# A fitted model's guesses for possibly hypothetical materials

When the Tl(0001)/YTaO4(010) interface is calculated with ML-r2SCAN+rVV10 with HSE06 band edges, the electron barrier height is 0.89 eV. We ran ML-r2SCAN+rVV10 with HSE06 band edges on the Pt3Sn(111)/Y2SiO5(001) interface and found that its electron barrier height is 3.88 eV.